Formula	Method	Remark	Work of interfacial separation [J m⁻²]
R-3 YI3(0001) on Fm-3m Cu(100), fit 4	ML-r²SCAN+rVV10	this method failed a lab check	0.56
film of rhombohedral Sb(0001) on monoclinic MoO₂(101̄), fit 3	ML-r²SCAN+rVV10	this method failed a lab check	0.39
film of monoclinic MgMoO₄(110) on X₁-La₂SiO₅(100)	ML-r²SCAN+rVV10	this method failed a lab check	0.87
film of cubic RuGe(100) on orthorhombic Cd₂GeAs₄(001)	ML-r²SCAN+rVV10	this method failed a lab check	1.66
film of rock-salt TmN(100) on chalcopyrite CuBS₂(110)	ML-r²SCAN+rVV10	this method failed a lab check	0.55
film of wurtzite-derived Mg₂PN₃(100) on NaCl-type LaBi(100)	ML-r²SCAN+rVV10	this method failed a lab check	0.74
film of cubic NdSe(100) on trigonal La₂O₂S(0001)	ML-r²SCAN+rVV10	this method failed a lab check	0.81
film of B1 NaI(110) on rhombohedral GeTe(112̄0)	ML-r²SCAN+rVV10	this method failed a lab check	0.32